Estimated by a model fitted to DFT

1. Hf2Ge(112) [I4/mcm] deposited on cobalt distannide (110) [I4/mcm]: estimated r²SCAN+rVV10 work of separation 3 J/m²
2. P63/mmc C(0001) on P-6m2 NbN(10-10): estimated r²SCAN+rVV10 work of separation 0.47 J/m²
3. vanadium(100) [Im-3m] deposited on hafnium(10-11) [P6_3/mmc]: estimated r²SCAN+rVV10 work of separation 4.11 J/m²
4. P-4m2 HgCdTe2(112) [zincblende (110)] on I-42m Cu2CdSnTe4(001): estimated r²SCAN+rVV10 work of separation 0.3 J/m²
5. hafnium digermanide (010) [Cmcm] deposited on calcium sulfide (100) [Fm-3m]: estimated r²SCAN+rVV10 (remark: this method failed a lab check: work of separation) work of separation 0.58 J/m²
6. indium bismuthide (001) [P4/nmm] deposited on OsAl2(001) [I4/mmm]: estimated r²SCAN+rVV10 (remark: this method failed a lab check: work of separation) work of separation 1.09 J/m²
7. P-6m2 WC(10-10) on Pnnm NiSb2(101): estimated r²SCAN+rVV10 work of separation 2.23 J/m²
8. CuZn(110)–lanthanum phosphate (001) interface: estimated r²SCAN+rVV10 (remark: this method failed a lab check: a work of adhesion's change between two substrates) work of separation 0.63 J/m²